{"compound": "Li₃Ta₂Si₃As₃N₁₂", "space_group": "Pna2₁", "system": "As antisite on the N site", "method": "ML-DFT-HSE06", "remark": "further charges may be stable", "(0/-1) defect level above the top of the valence band [eV]": 2.6}